Neural-network predictions for real and hypothetical materials (not calculations)

crystal	space group	system	method	remark	result
FeGa2Y	P4/mmm	(001) surface	ML-BEEF-vdW, on RPBE's structures	-	adsorption energy ΔE_ads of OOH calculated with the BEEF-vdW functional 1.79 eV
SiGe (62.5% Ge)/Si, (001) orientation, at the in-plane lattice constant of Si0.25Ge0.75	-	-	ML-HSE06+SOC	this method failed a lab check	barrier height for holes going from Si0.375Ge0.625 to Si 0.31 eV
YSiB3	No. 166	-	ML-DFT-r2SCAN	-	ΔH_f -0.47 eV/atom
a-SiO2/a-HfO2 (oxide layer: 75% B + 25% Ca)	-	-	ML-DFT-r2SCAN	a learned potential made the glass; this method failed a lab check; the HfO2 is largely crystalline	threshold-voltage change (ΔV_TH) -0.463 V
Fe3Hf/a-HfSiO4 stack	-	-	ML-DFT-r2SCAN	a learned potential made the glass; this method failed a lab check	effective gate work function φ_m,eff 4.09 eV
TiNi/AlP(110) Schottky contact	-	-	ML-r²SCAN with HSE06 band edges	this method failed a lab check	barrier height Φ_Bn 0.54 eV
BaSi	No. 19	Pd_{Ba} center	ML-r²SCAN with HSE06 band edges	further charges may be stable	transition level ε(0/+1) measured from the VBM 0.13 eV
film of InSb(100) (F-43m) on ZnF2(100) (P4_2/mnm), lattice match 4	-	-	ML-r²SCAN+rVV10 with HSE06 band edges	-	barrier height for holes going from InSb to ZnF2 5.21 eV